The following values are all machine-learning estimates of the named functional's results, rather than calculations or measurements. Some random noise has been added.

Question: For one Li atom in an interstitial position added to the As2V cluster in diamond-cubic Ge (Fd-3m), what is the capture energy (drop in energy on adding one neutral interstitial to the neutral cluster) in ML-estimated HSE06? Answer: about 1.7 eV.
The ML-estimated HSE06 value of the interstitial-to-cluster binding energy for the MgV complex in diamond-cubic Ge (Fd-3m) after capturing C at an interstitial site (remark: all defects neutral) is 3.7 eV.
Next is the As–Y complex (AsGe–YGe) in zinc-blende SiGe (alloy in an ordered configuration), where ML-estimated HSE06 puts the complex binding energy (positive means attraction) for neutral pair from neutral constituents at 1.2 eV.
For copper incorporated on the germanium sublattice next to nickel incorporated on the germanium sublattice (CuGe–NiGe) in zinc-blende Si₀.₅Ge₀.₅ (an ordered alloy), the binding energy (positive if they attract) (between neutral defects) expected from ML-estimated HSE06 is 0.15 eV.
For Sn on Ge's site next to interstitial Al in zinc-blende SiGe (F-43m, an ordered alloy), the ML-estimated HSE06 binding energy (positive if they attract) (between neutral defects) is 0.07 eV.
Going by ML-estimated HSE06, the binding energy (positive if they attract) (between neutral defects) for the O-Cu pair ($\mathrm{O_{Si}}$–$\mathrm{Cu_{i}}$) in diamond cubic Si should be about 1.9 eV.
Based on ML-estimated HSE06, the binding energy of the complex for neutral pair from neutral constituents (positive = bound) for the Mn-Ti pair (Mn(Ge)–Ti(i)) in diamond-cubic Ge is estimated at 2.7 eV.
The short answer is that the ML-estimated HSE06 interstitial binding energy (relative to the existing neutral cluster and a distant neutral interstitial, positive if bound) for the defect in α-Ge made by adding one Ag atom in an interstitial position to the GaV complex is 3.3 eV.
What does ML-estimated HSE06 give for the pairing energy (energy released on pairing) for neutral defects of a pair made of Cl at an interstitial site and Ru at an interstitial site (Clᵢ–Ruᵢ) in elemental silicon-I? 0.2 eV.
The ML-estimated HSE06 number for the interstitial binding energy (relative to the existing neutral cluster and a distant neutral interstitial, positive if bound) of an interstitial Al atom trapped by the vacancy-dopant cluster Se4V in diamond-cubic Ge (Fd-3m) is 1.8 eV.
Here the total binding energy (neutral cluster relative to all its separate neutral parts, positive if bound) for a vacancy decorated with three S and one Ga on adjacent substitutional sites in diamond-cubic Ge is given by ML-estimated HSE06 as 6.85 eV.
Property: complex binding energy (isolated defects minus complex) for neutral defects; system: the Ba_Ge–Sr_Ge pair in Ge (germanium); ML-estimated HSE06 value: 2.2 eV.
If ML-estimated HSE06 is used for a cluster of three In substituted next to a vacancy in diamond-cubic Ge with Pt at an interstitial site attached, the resulting sequential binding energy (energy with which the preformed neutral cluster holds one further neutral interstitial) is 2.20 eV.
Next is Be on Si's site next to Ru on Si's site in zinc-blende SiGe (F-43m, an ordered alloy), where ML-estimated HSE06 puts the binding energy (positive if they attract) (between neutral defects) at about 0.4 eV.
ML-estimated HSE06 neutral-interstitial binding energy for a single Ti interstitial trapped by the vacancy-dopant cluster P3V in diamond cubic elemental silicon (Fd-3m): 2.7 eV.
The ML-estimated HSE06 value of the E_b for neutral defects (energy cost of separating the pair) for the complex formed by F substituting for Si and interstitial vanadium in zinc-blende SiGe (ordered alloy phase) is 2.26 eV.
Going by ML-estimated HSE06, the interstitial detachment energy (cost of moving the added interstitial far from the cluster, all species neutral) for a dopant-vacancy complex of composition P3V in diamond-cubic Ge (Fd-3m) after capturing the Al interstitial should be 4.5 eV.
